Surrogate-model predictions for possibly hypothetical materials (not simulated directly):

Crystal & Symmetry & Theory & Optical anisotropy Δn in the long-wavelength limit \\
\hline
CsAgScCl5 & C2/c & ML-r2SCAN+rVV10 shifted to the HSE06 gap & 0.041 \\
C$_{13}$H$_{13}$Cl$_3$O$_2$ & P2$_1$, no. 4 & ML-r2SCAN+rVV10 shifted to the HSE06 gap & 0.158 \\
AsHS$_2$ & Pna2$_1$, no. 33 & ML-r2SCAN+rVV10 shifted to the HSE06 gap & 0.246 \\
ZnCoO$_3$ & C2/c, no. 15 & ML-r2SCAN+U shifted to the HSE06 gap & 0.30 \\
K2Zn2Be2Si3O11 & Imma & ML-r2SCAN shifted to the HSE06 gap & 0.0096 \\
ilmenite-type CaSnO$_3$ & - & ML-r2SCAN shifted to the HSE06 gap & 0.038 \\
ordered Cs$_{0.5}$K$_{0.5}$RaAuO$_4$ & I4mm, no. 107 & ML-r2SCAN shifted to the HSE06 gap & 0.267 \\
InAlSnO$_5$ & I4$_1$md, no. 109 & ML-r2SCAN+rVV10 shifted to the HSE06 gap & 0.0237 \\
C10H6CdSe10O6 & C2/c & ML-r2SCAN+rVV10 shifted to the HSE06 gap & 0.33 \\
CsSnAs & P-31m, no. 162 & ML-r2SCAN+rVV10 shifted to the HSE06 gap & 0.62 \\
GaHAs$_3$ & P2$_1$, no. 4 & ML-r2SCAN shifted to the HSE06 gap & 0.238 \\
NaLuZr$_2$O$_6$ & Pmn2$_1$, no. 31 & ML-r2SCAN shifted to the HSE06 gap & 0.0197 \\
C$_3$H$_2$Cl$_6$O$_2$ & P2$_1$, no. 4 & ML-r2SCAN+rVV10 shifted to the HSE06 gap & 0.079 \\
Ba$_5$Y$_8$Cd$_4$O$_{21}$ & I4/m, no. 87 & ML-r2SCAN shifted to the HSE06 gap & 0.0122 \\
Ga$_2$CrPuO$_8$ & Cmmm, no. 65 & ML-r2SCAN shifted to the HSE06 gap & 0.43 \\
NaCu$_2$AcF$_8$ & I422, no. 97 & ML-r2SCAN shifted to the HSE06 gap & 0.0261 \\
Co$_2$Ti$_3$O$_8$ & Pmn2$_1$, no. 31 & ML-r2SCAN+U shifted to the HSE06 gap & 0.131 \\
ordered Ba$_{0.4}$Sr$_{0.6}$CaNd$_2$O$_5$ & I-4m2, no. 119 & ML-r2SCAN shifted to the HSE06 gap & 0.0081 \\
Sc4Zn4AsP3O4 & P4/nmm & ML-r2SCAN shifted to the HSE06 gap & 0.148 \\
Na$_2$MnPbCl$_6$ & Cccm, no. 66 & ML-r2SCAN shifted to the HSE06 gap with spin–orbit coupling & 0.030 \\
Rb$_2$ScBi$_2$ & Ibam, no. 72 & ML-r2SCAN+rVV10 shifted to the HSE06 gap & 0.87 \\
O$_6$H$_8$Br$_2$HgNi$_2$ & P-1, no. 2 & ML-r2SCAN+rVV10 shifted to the HSE06 gap & 0.077 \\
Ra$_2$AmTaO$_6$ & R-3, no. 148 & ML-r2SCAN shifted to the HSE06 gap & 0.0098 \\
Sr$_5$Yb$_8$Mg$_4$O$_{21}$ & P1, no. 1 & ML-r2SCAN shifted to the HSE06 gap & 0.0203 \\